1. PdCu2O4 (space group I41/a): ML-DFT-r2SCAN estimated Eg 0.00 eV
2. MoMn3Pd12 (space group P4/mmm): ML-DFT-r2SCAN estimated Eg 0.00 eV
3. GeAs3Se6 (space group R3): ML-r²SCAN+rVV10 estimated Eg 0.00 eV
4. ZnScFeO3Br (space group P4/nmm): ML-DFT-r2SCAN estimated Eg 0.71 eV
5. La3Sb2S (space group Fddd): ML-r²SCAN+rVV10 estimated Eg 0.00 eV
6. LiHfGeTaO6 (space group R3m): ML-DFT-r2SCAN estimated Eg 3.03 eV
7. CaPb(BO3)2 (space group P-1): ML-r²SCAN+rVV10 estimated Eg 2.26 eV
8. Y5NiAu4 (space group P4/mmm): ML-DFT-r2SCAN estimated Eg 0.00 eV
9. CdSiRb2 (space group Pna21): ML-r²SCAN+rVV10 estimated Eg 0.69 eV
10. EuTa2O6 (space group P-31m): ML-DFT-r2SCAN estimated Eg 0.22 eV
11. C25H28O4 (space group P1): ML-r²SCAN+rVV10 estimated Eg 3.31 eV
12. CaLaPtAuAs2 (space group Pmma): ML-DFT-r2SCAN estimated Eg 0.00 eV